Surrogate-model predictions

## cubic PtAl(100) on top of M-LiTa3O8(110)
estimated r2SCAN+rVV10 results
remark: this method failed a lab check: work of separation
ideal work of separation: 0.85 J m⁻²

## rhombohedral SrCeN2(10-14) on top of anti-K2NiF4-type Ca4P2O(001)
estimated r2SCAN+rVV10 results
ideal work of separation: 0.87 J m⁻²

## P4/mmm MnGa(001) on Fm-3m HoS(100)
estimated r2SCAN+rVV10 results
ideal work of separation: 1.97 J m⁻²

## cubic antiperovskite Na3OCl(110) on top of cubic CdSe(110)
estimated r2SCAN+rVV10 results
ideal work of separation: 0.98 J m⁻²

## P-6m2 WC(10-10) on I4/mmm In(110)
estimated r2SCAN+rVV10 results
ideal work of separation: 2.14 J m⁻²

## Cu3Au-type NbIr3(100) on top of tetragonal WB(112)
estimated r2SCAN+rVV10 results
ideal work of separation: 5.25 J m⁻²

## P6/mmm SrAg5(0001) on P3121 GeO2(10-10)
estimated r2SCAN+rVV10 results
remark: this method failed a lab check: work of separation
ideal work of separation: 2.81 J m⁻²

## Sn(100) on Si3N4(10−10) (β-silicon nitride structure)
estimated r2SCAN+rVV10 results
remark: this method failed its lab check
ideal work of separation: 1.04 J m⁻²

## Ag(001) coating on MoO2(010) (tugarinovite structure)
estimated r2SCAN+rVV10 results
remark: this method has passed no lab check, and failed one on pairs that react
ideal work of separation: 0.84 J m⁻²

## R-3m CdCN2(01-12) on I4/mmm BaO2(001)
estimated r2SCAN+rVV10 results
ideal work of separation: 0.5 J m⁻²

## hexagonal Hf5Si3(0001) on top of orthorhombic Cs2S3(110)
estimated r2SCAN+rVV10 results
remark: this method failed a lab check: work of separation
ideal work of separation: 1.57 J m⁻²

## cubic Nb3Ge(111) on top of cubic ThN(111)
estimated r2SCAN+rVV10 results
ideal work of separation: 3.02 J m⁻²

## CuAu(101) coating on BeO(10−10) (wurtzite structure)
estimated r2SCAN+rVV10 results
remark: this method failed a lab check: a work of adhesion's change between two substrates
ideal work of separation: 0.54 J m⁻²

## cubic LaCd(110) on top of fluorite-type RaF2(111)
estimated r2SCAN+rVV10 results
remark: this method failed a lab check: work of separation
ideal work of separation: 0.78 J m⁻²

## C2/m TaTe2(20-1) on P4/nmm ZrS(001)
estimated r2SCAN+rVV10 results
ideal work of separation: 0.52 J m⁻²

## orthorhombic MgGeN2(100) on top of orthorhombic GeAsSe(001)
estimated r2SCAN+rVV10 results
ideal work of separation: 0.46 J m⁻²

## Fddd RuAl2(111) on Cmcm DyCl3(001)
estimated r2SCAN+rVV10 results
ideal work of separation: 0.7 J m⁻²

## B2 TbZn(100) on top of hexagonal V2AlC(0001)
estimated r2SCAN+rVV10 results
ideal work of separation: 3.9 J m⁻²

## Fm-3m ThGe(100) on Pnma MoO3(100)
estimated r2SCAN+rVV10 results
remark: this method failed a lab check: work of separation
ideal work of separation: 1.46 J m⁻²

## cubic Mg3NF3(100) on top of rhombohedral KHoS2(10-14)
estimated r2SCAN+rVV10 results
ideal work of separation: 1.07 J m⁻²

## bct In(101) on top of tetragonal MoSi2(110)
estimated r2SCAN+rVV10 results
ideal work of separation: 1.72 J m⁻²

## hexagonal Hf(10-10) on top of monoclinic PrCuS2(001)
estimated r2SCAN+rVV10 results
remark: this method failed a lab check: work of separation
ideal work of separation: 2.44 J m⁻²

## orthorhombic YGe3(010) on top of CuAu-I-type MnPt(001)
estimated r2SCAN+rVV10 results
ideal work of separation: 3.9 J m⁻²

## D8m W5Si3(101) on top of tetragonal FePt(101)
estimated r2SCAN+rVV10 results
ideal work of separation: 4.25 J m⁻²

## Fm-3m Co2MnSi(111) on R-3m KPrTe2(10-14)
estimated r2SCAN+rVV10 results
remark: this method failed a lab check: work of separation
ideal work of separation: 1.65 J m⁻²

## body-centered cubic Mo(110) on top of orthorhombic AlTaO4(010)
estimated r2SCAN+rVV10 results
remark: this method failed a lab check: work of separation
ideal work of separation: 1.93 J m⁻²

## cubic LuMg(110) on top of trigonal SiO2(10-10)
estimated r2SCAN+rVV10 results
remark: this method failed a lab check: work of separation
ideal work of separation: 3.64 J m⁻²

## P6422 TaSi2(10-11) on P42/mnm NiF2(100)
estimated r2SCAN+rVV10 results
remark: this method failed a lab check: work of separation
ideal work of separation: 0.91 J m⁻²

## cubic LiBr(110) on top of cubic TbNiSb(110)
estimated r2SCAN+rVV10 results
ideal work of separation: 0.65 J m⁻²

## Cu(001) coating on Ta2C(01−12) (anti-CdI2 structure)
estimated r2SCAN+rVV10 results
remark: this method has passed no lab check, and failed one on pairs that react
ideal work of separation: 3.5 J m⁻²

## Ni(111) coating on Ti-terminated Ti2SnC(0001) (211 MAX structure)
estimated r2SCAN+rVV10 results
remark: this method has passed no lab check, and failed one on pairs that react
ideal work of separation: 5.29 J m⁻²

## Ti(0001) coating on NiGe(210) (MnP structure)
estimated r2SCAN+rVV10 results
remark: this method has passed no lab check, and failed one on pairs that react
ideal work of separation: 3.77 J m⁻²